Estimates, from a fitted model

ML-estimated dielectric constant
Ca2Ni0.5Mg0.5WO6 = 17.4
Ca4SiGe = 24.2
BaTmGaO4 = 15.1
Ba1.92Nd0.0376Ga0.0024Ce0.04MgGe2O7 (P-421m) = 8.6
Gd0.1Sc0.9VO4 = 14.4
Bi6SiAu2O14 = 35.3
SrSiSnS5 = 14.7
Ca4GeS3O15 = 8.6
CsGd3P4H6O18 = 8.3
Fe2CoTeO6 = 15.7
Li2Mg2Ag3As3S12 = 10.3
KLiO = 10.0
NbS2F = 26.5
Te0.75S0.25 = 28.3
Mg2VN3 = 12.5
Na5V3Bi2O13 = 12.7